Compound & Functional & Valence band offset of LaOF with respect to SrTa₂O₆ [eV] \\
\hline
SrTa₂O₆(100) with a LaOF(100) overlayer & ML-r²SCAN+rVV10 with HSE06 band edges & 1.12 \\